Compound; Space group; Case; Theory; Solution enthalpy referenced to the pure solute element [eV]
Sn; I41/amd; dilute Sb solute; ML-r²SCAN; 0.15